Estimates, from a fitted model

For each compound: ML-estimated bulk modulus [GPa]; ML-estimated Debye temperature Θ_D [K]; ML-estimated melting point T_m [K]
Eu2HfO4: 122 360 2300
LuSeCl: 31.8 190 1600
K2Se0.9O0.1 (Fm-3m): 19.4 200 1100
Pb₂KBr₅: 15.8 120 710
KEuFe₄Sb₄: 42.3 210 1300
Mg0.8Co0.2O (F-43m): 162 800 2400
Nb₂GeO₆: 130 460 1500
NdH₇S₂NO₈F: 33.9 340 620
K₀.₉₂Li₀.₀₈F: 32.6 330 1000
TeFeCl₆: 13.4 170 530
Mg₃Br₂O₂: 58 380 1500
Ce₂Li₃Ba₂N₅: 74 330 1400
NiCoGa: 174 370 1200
H₄Ir₂O: 110 300 780
CoGdO₃: 177 460 2000
CdFe₂Ta₂Sb: 143 290 1600